Rough figures, taken from calculations and perturbed at random

## rutile tin(IV) oxide (space group P4₂/mnm, no. 136), Zn incorporated on the Sn sublattice complexed with Ta incorporated on the Sn sublattice
approximate hybrid DFT (HSE06) results
E(+/0) - E_VBM: 0.56 eV

## 4H-carborundum (space group P6₃mc, no. 186), P incorporated on the Si sublattice complexed with O incorporated on the C sublattice
approximate hybrid DFT (HSE06) results
E(3+/2+) - E_VBM: 0.47 eV

## hexagonal lanthanum sesquioxide, Si incorporated on the La sublattice complexed with Ge incorporated on the La sublattice
approximate hybrid DFT (HSE06) results
remark: some electrons of Ge_La–Si_La(-4) may be the host's own; Ge_La–Si_La(-4) may not be converged; the host may rearrange around Ge_La–Si_La(-4)
E(2-/4-) - E_VBM: 5.2 eV

## α-aluminum(III) oxide (space group R3̄c, no. 167), interstitial H complexed with Ga incorporated on the Al sublattice
approximate hybrid DFT (HSE06) results
remark: some electrons of Ga_Al–H_i(-2) may be the host's own; Ga_Al–H_i(-3) has rearranged away from the named sites; some electrons of Ga_Al–H_i(-3) may be the host's own
E(2-/3-) - E_VBM: 8.17 eV